Output of a DFT surrogate for materials that may not exist

[ML-DFT (r2SCAN)] Sm3Rh (space group Pnma): bulk modulus B = 52 GPa